## HgSbAsO6 (space group P1)
ML-r2SCAN with spin–orbit coupling results
k-linear spin-splitting coefficient of the valence band: 0.1618 eV Å

## rhombohedral Al3F12RbTl2 (space group R-3m)
ML-r2SCAN shifted to the HSE06 gap results
refractive index for 589 nm light polarised normal to the c axis: 1.55

## SrNbO3 (space group R-3c)
ML-r²SCAN results
interband imaginary permittivity ε″ at 0.5 eV: 0.96

## tetragonal LaMg3Pd2(001) (space group P-42m)
ML-r²SCAN results
mean of the two principal surface stresses (tension positive): 0.52 N/m